Surrogate-model predictions for real and hypothetical materials (not simulated directly)

Task: estimate the ML-r2SCAN+rVV10 result for glassy Ge5Sb21Te74 (at.%) (remark: a learned potential made the glass).
Answer: formation energy 0.05 eV/atom

Task: estimate the ML-r2SCAN+rVV10 result for glassy Si31As20Te49 (at.%) (remark: a learned potential made the glass).
Answer: formation energy 0.05 eV/atom

Task: estimate the ML-r2SCAN+rVV10 result for amorphous Zn55Ge45 oxide (remark: a learned potential made the glass).
Answer: formation energy -1.68 eV/atom

Q: What does ML-r2SCAN+rVV10 give for glassy Si0.66Zr0.27B0.07O1.503N0.308 (remark: a learned potential made the glass)?
A: The formation energy is -2.73 eV/atom.

Task: estimate the ML-r2SCAN+rVV10 result for amorphous Nb37Ti32Ta31 oxide (remark: a learned potential made the glass).
Answer: formation energy -3.03 eV/atom

Task: estimate the ML-r2SCAN+rVV10 result for glassy (SiO2)0.552(BaO)0.302(MgO)0.104(Al2O3)0.042 (remark: a learned potential made the glass).
Answer: formation energy -3.14 eV/atom

Q: What does ML-r2SCAN+rVV10 give for amorphous Ge30Si12Te36Se22 (remark: a learned potential made the glass)?
A: The formation energy is -0.06 eV/atom.

Q: What does ML-DFT (r2SCAN) give for amorphous Fe53Ni43Ta4 (remark: a learned potential made the glass)?
A: The formation energy is 0.05 eV/atom.